# Learned estimates of DFT results for materials that may not exist (not first-principles results)

compound, theory, remark, work of separation (WoS) [J/m²]
Pd(111) bonded to M′-fergusonite-structured YTaO4(010), ML-r²SCAN+rVV10, this method failed a lab check, 0.8
Cr(110) bonded to TiO2-terminated cubic perovskite-structured SrTiO3(001), ML-r²SCAN+rVV10, this method failed a lab check, 2.0
Rh(111) bonded to ζ-Fe2N-structured Mo2C(111), ML-r²SCAN+rVV10, this method failed a lab check, 4.3
Sb(0001) on VSi-ended V3Si(001) (A15 structure), ML-r²SCAN+rVV10, this method failed a lab check, 1.9
Ni(111) bonded to FeSi-structured RhSi(110), ML-r²SCAN+rVV10, this method failed a lab check, 3.7
TiN(001) bonded to Li-terminated γ-LiAlO2-structured LiAlO2(101), ML-r²SCAN+rVV10, this method failed a lab check, 1.1
Sr(001) bonded to rock salt-structured TiC(001), ML-r²SCAN+rVV10, this method failed a lab check, 1.2
Ti(0001) bonded to K-terminated cubic perovskite-structured KMgF3(001), ML-r²SCAN+rVV10, this method failed a lab check, 0.6
Sn(100) bonded to rock salt-structured KBr(110), ML-r²SCAN+rVV10, this method failed a lab check, 0.3
CoAl(110) on Ta2O5(100) (B-type pentoxide structure), ML-r²SCAN+rVV10, this method failed a lab check, 1.2
Na(110) bonded to ZrO2(001) (tetragonal zirconia type), ML-r²SCAN+rVV10, this method failed a lab check, 0.8
Al(001) on BaF2(110) (fluorite structure), ML-r²SCAN+rVV10, this method failed a lab check, 0.4
Pb(111) bonded to rock salt-structured VC(110), ML-r²SCAN+rVV10, this method failed a lab check, 2.0
CuPd(110) on MoN(10−10) (δ-MoN structure), ML-r²SCAN+rVV10, this method failed a lab check, 2.6
Ni(111) bonded to MnP-structured PtSi(111), ML-r²SCAN+rVV10, this method failed a lab check, 3.5
Sb(0001) on Nb-ended Nb2AlC(0001) (211 MAX structure), ML-r²SCAN+rVV10, this method failed a lab check, 2.1